Compound; Theory; Remark; Interfacial work of separation [J m-2]
Pb (001) bonded to W₂C (111) (ζ-Fe2N type); ML-r2SCAN+rVV10; this method failed a lab check; 1.97
Ti (0001) bonded to CaZrO₃ (001) (orthorhombic perovskite type); ML-r2SCAN+rVV10; this method failed a lab check; 2.56
Au(001) on LaInO3(100) (orthorhombic perovskite structure); ML-r2SCAN+rVV10; this method failed a lab check; 1.07
Ag (001) bonded to MoC (101̄1) (tungsten carbide type); ML-r2SCAN+rVV10; this method failed a lab check; 2.33
Zn(0001) on LiCl(001) (rock salt structure); ML-r2SCAN+rVV10; this method failed a lab check; 0.28
Ir(111) on KMgF3(110) (cubic perovskite structure); ML-r2SCAN+rVV10; this method failed a lab check; 0.56
Pb(111) on BeAl2O4(100) (olivine structure); ML-r2SCAN+rVV10; this method failed a lab check; 0.90
Ni (001) bonded to TaB (111) (CrB type); ML-r2SCAN+rVV10; this method failed a lab check; 5.01
Na (110) bonded to HfC (110) (rock salt type); ML-r2SCAN+rVV10; this method failed a lab check; 1.76
Sb (0001) bonded to Al-terminated Ti₂AlN (0001) (211 MAX type); ML-r2SCAN+rVV10; this method failed a lab check; 0.83
Pd(001) on Ti-ended Ti2AlN(0001) (211 MAX structure); ML-r2SCAN+rVV10; this method failed a lab check; 5.92
Cu₃Au (111) bonded to MoB (110) (α-MoB type); ML-r2SCAN+rVV10; this method failed a lab check; 3.10
CoAl (110) bonded to Mo₂N (100) (anti-anatase type); ML-r2SCAN+rVV10; this method failed a lab check; 3.50
Mo(110) on Si-ended W5Si3(110) (W5Si3 structure); ML-r2SCAN+rVV10; this method failed a lab check; 4.33
V(110) on TaN-ended Ta2N(−12−11) (ε-Fe2N structure); ML-r2SCAN+rVV10; this method failed a lab check; 4.74
Cr (110) bonded to GeO₂ (101) (rutile structure); ML-r2SCAN+rVV10; this method failed a lab check; 3.24
Sb (0001) bonded to PtSi (011) (MnP type); ML-r2SCAN+rVV10; this method failed a lab check; 0.92
Au (111) bonded to Mg-terminated KMgF₃ (001) (cubic perovskite type); ML-r2SCAN+rVV10; this method failed a lab check; 0.48
CuAu(101) on TaN(10−10) (tungsten carbide structure); ML-r2SCAN+rVV10; this method failed a lab check; 1.67
Cr (110) bonded to V-terminated V₃Si (001) (A15 type); ML-r2SCAN+rVV10; this method failed a lab check; 4.19
CuPd (110) bonded to HfN (001) (rock salt type); ML-r2SCAN+rVV10; this method failed a lab check; 3.37
Hf (0001) bonded to B-terminated ZrB₂ (0001) (aluminium diboride type); ML-r2SCAN+rVV10; this method failed a lab check; 6.49
Rh(001) on Mg-ended KMgF3(001) (cubic perovskite structure); ML-r2SCAN+rVV10; this method failed a lab check; 0.66
Ga(010) on Zr-ended Zr2SnC(0001) (211 MAX structure); ML-r2SCAN+rVV10; this method failed a lab check; 3.43
Ni(111) on CaTiO3(001) (orthorhombic perovskite structure); ML-r2SCAN+rVV10; this method failed a lab check; 1.31
Sn (100) bonded to Sr-terminated SrMoO₃ (001) (cubic perovskite type); ML-r2SCAN+rVV10; this method failed a lab check; 0.94
Pd (111) bonded to Sn-terminated Zr₂SnC (0001) (211 MAX type); ML-r2SCAN+rVV10; this method failed a lab check; 3.68
Hf(0001) on TiC(110) (rock salt structure); ML-r2SCAN+rVV10; this method failed a lab check; 5.36
Ir(001) on Nb-ended NbB2(0001) (aluminium diboride structure); ML-r2SCAN+rVV10; this method failed a lab check; 6.59
W (110) bonded to CaWO₄ (112) (scheelite type); ML-r2SCAN+rVV10; this method failed a lab check; 1.21
Cu (111) bonded to HfSiO₄ (101) (zircon type); ML-r2SCAN+rVV10; this method failed a lab check; 1.09
Ce (001) bonded to YVO₄ (100) (zircon type); ML-r2SCAN+rVV10; this method failed a lab check; 1.63